Predictions of a model fitted to DFT for possibly hypothetical materials (not first-principles results).

ML-r²SCAN run on Nb4SnC3 (No. 194), neutral carbon-site vacancy, C-rich finished: E_f = 0.58 eV